Machine-learning estimates, not calculations

{"formula": "zincite (ZnO)", "case": "F_O substitutional defect as a nearest neighbour of an interstitial N atom", "xc": "surrogate HSE06", "remark": "shallow levels aren't counted", "transition level above valence band (+2/+1) [eV]": 0.36}
{"formula": "rutile SnO2", "case": "single Al atom replacing Sn paired with the K_Sn substitutional defect at nearest-neighbour distance", "xc": "estimated HSE06", "remark": "shallow levels aren't counted", "transition level above valence band (-1/-2) [eV]": 1.31}
{"formula": "β-Ga2O3", "case": "substitutional Y on the Ga site and an extra Ga atom between lattice sites on neighbouring sites", "xc": "ML-HSE06", "remark": "shallow levels aren't counted", "transition level for +3/+1 relative to the VBM [eV]": 3.61}
{"formula": "HfO2", "sg": "Pca21", "case": "vacancy of O next to interstitial Fe", "xc": "ML-HSE06", "remark": "shallow levels aren't counted", "transition level above valence band (+3/+2) [eV]": 2.73}
{"formula": "monoclinic ZrO2", "case": "Re on Zr's site next to interstitial Na", "xc": "estimated HSE06", "remark": "shallow levels aren't counted", "ε(-1/-2) above the valence band maximum [eV]": 5.15}
{"formula": "alpha-quartz SiO2", "sg": "P3221", "case": "Nb replacing a Si atom next to a C_i interstitial", "xc": "ML-HSE06", "remark": "shallow levels aren't counted", "-2/-3 level, VBM-referenced [eV]": 7.56}
{"formula": "SiGe, ordered as zinc blende (the real alloy is random)", "case": "substitutional Sn on the Ge site and a vacant Si site on neighbouring sites", "xc": "ML-estimated HSE06", "remark": "shallow levels aren't counted", "0/-1 ionization level above the VBM [eV]": 0.44}
{"formula": "rock-salt MgO", "case": "Sn at a site normally held by Mg directly beside substitutional Ti on the Mg site", "xc": "ML-predicted HSE06", "remark": "shallow levels aren't counted", "-1/-2 level relative to the VBM [eV]": 6.5}
{"formula": "2H-WSe2", "sg": "P63/mmc", "case": "Ag in place of one W atom paired with an extra, interstitial H atom", "xc": "surrogate HSE06", "remark": "shallow levels aren't counted", "0/-1 ionization level above the VBM [eV]": 0.52}
{"formula": "wurtzite AlN", "case": "complex of an As_N substitution and As replacing a N atom", "xc": "ML-HSE06", "remark": "shallow levels aren't counted", "location of ε(+2/+1) above the valence band edge [eV]": 1.8}
{"formula": "β-Si3N4", "sg": "P63/m", "case": "La_Si substitution paired with a La atom occupying a Si site", "xc": "surrogate HSE06", "remark": "shallow levels aren't counted", "transition level above valence band (+1/0) [eV]": 0.74}
{"formula": "α-Al2O3", "sg": "R-3c", "case": "Sn atom occupying an Al site paired with an extra, interstitial H atom", "xc": "ML-HSE06", "remark": "shallow levels aren't counted", "+2/0 thermodynamic level (from VBM) [eV]": 4.45}
{"formula": "bixbyite In2O3", "sg": "Ia-3", "case": "Hf on In's site next to W on In's site", "xc": "ML-HSE06", "remark": "shallow levels aren't counted", "(+4/+3) level measured from the valence band maximum [eV]": 2.22}
{"formula": "zinc-blende InP", "case": "extra Co atom between lattice sites next to an extra N atom between lattice sites", "xc": "ML-estimated HSE06", "remark": "shallow levels aren't counted", "(+2/+1) level measured from the valence band maximum [eV]": 0.13}
{"formula": "h-BN", "case": "Sb on the B site paired with a vacant B site", "xc": "estimated HSE06", "remark": "shallow levels aren't counted", "position of the 0/-1 level above the VBM [eV]": 3.05}
{"formula": "cubic diamond (C)", "case": "Au_C-Cr_i pair", "xc": "ML-HSE06", "remark": "shallow levels aren't counted", "transition level above valence band (-1/-2) [eV]": 4.97}